Estimated by a model fitted to DFT

At the ML-estimated r2SCAN+rVV10 level, Nb3Ge (111) on Sb2TeSe2 (0001) (remark: this method failed a lab check: work of separation) shows a work of interfacial separation of 2.51 J/m2.
According to ML-estimated r2SCAN+rVV10, YCu5 (10-10) on NiS (10-11) has a work of interfacial separation of 3.02 J/m2.
According to ML-estimated r2SCAN+rVV10, Bi2Se3 (0001) on SrBr2 (110) has a work of interfacial separation of 0.2 J/m2.
According to ML-estimated r2SCAN+rVV10, ZnGa2Te4 (100) on MgO (100) has a work of interfacial separation of 0.23 J/m2.